ML estimates for possibly hypothetical materials.

formula; symmetry; system; functional; remark; result
CdBeS2; Pna21; neutral S vacancy, S-rich; ML-r²SCAN; -; formation energy 3.30 eV
tantalum digermanide–β-Ga2O3 (100) interface; -; -; ML-r²SCAN; -; interface energy 1.56 J/m²
amorphous Ni47Si27Nb26 oxide; -; -; ML-r2SCAN+rVV10; a learned potential made the glass; density 4.13 g/cm³
rhombohedral Pd20Te7 (01-12) on top of monoclinic Sb2AsS2 (20-1); -; -; ML-r2SCAN+rVV10 with HSE06 band edges; this method failed a lab check; electron barrier 0.46 eV
orthorhombic AlLaN2; Pmc21, no. 26; Cr incorporated on the La sublattice (Cr_La); ML-DD-RSH-CAM; further charges may be stable; transition level above valence band (0/-1) 1.65 eV
cubic Zn3MgLa4GeS8; Pa-3, no. 205; -; ML-r2SCAN+rVV10; -; mean lattice thermal conductivity with one isotope of each element at 300 K by the Boltzmann equation in r2SCAN 1.17 W/(m K)
velikite (SnHgCu2S4); -; -; ML-r2SCANh; -; electronic permittivity 10.1
film of tungsten (110) on SrO-ended strontium titanate (001); -; -; ML-r2SCAN+rVV10; this method failed a lab check; work of separation 1.15 J/m²